Machine-learning estimates, not calculations

Crystal & Space group & Case & Method & Remark & Result \\
\hline
ferroelectric orthorhombic HfO$_{2}$ & - & pair made of W on the Hf site and a Hf vacancy & ML-predicted HSE & shallow levels aren't counted & (−4/−5) charge transition level above the VBM 5.43 eV \\
4H-SiC & - & pair made of Mg on the Si site and Te on the Si site & estimated HSE & shallow levels aren't counted & (−1/−2) charge transition level above the VBM 3.03 eV \\
wurtzite GaN & No. 186 & pair made of Na on the Ga site and Re on the Ga site & ML-estimated HSE & shallow levels aren't counted & (+2/+1) charge transition level above the VBM 0.36 eV \\
α-quartz SiO$_{2}$ & No. 154 & pair made of F on the O site and Re on the Si site & ML-HSE & shallow levels aren't counted & (−1/−2) charge transition level above the VBM 7.22 eV \\
HfZrO$_{4}$ & No. 7 & pair made of Be on the Zr site and Sc on the Hf site, ordered alloy & ML-HSE & shallow levels aren't counted & (+1/0) charge transition level above the VBM 0.9 eV \\
α-Al$_{2}$O$_{3}$ & - & pair made of Nb on the Al site and the Co interstitial & surrogate HSE & shallow levels aren't counted & (+1/0) charge transition level above the VBM 6.18 eV \\